Properties predicted by machine learning for real and hypothetical materials.

When Ta3PdO (space group Cmcm) is calculated with ML-DFT (r2SCAN), the estimated band gap is 0.00 eV.

When LaTi3GaF20 (space group C2/m, no. 12) is calculated with ML-G0W0 with spin-orbit coupling, the estimated band gap is 7.84 eV.